| Crystal | Method | Remark | Density [g/cm³] |
|---|---|---|---|
| a-Ge₁₈Si₂₄Te₅₈ | ML-r²SCAN+rVV10 | a learned potential made the glass | 4.7 |
| amorphous Ni91Si9 oxide | ML-r²SCAN+rVV10 | a learned potential made the glass | 5.3 |